Surrogate-model predictions

Q: What does ML-HSE06 give for N on O's site next to P on O's site in bixbyite In2O3 in Ia-3 (remark: shallow levels aren't counted)?
A: The transition level above valence band (+4/+2) is 1.74 eV.

Task: estimate the ML-r²SCAN result for Fe_i migration in ordered crystalline InGaZnO4 in P2/m (net charge 0).
Answer: migration barrier 0.55 eV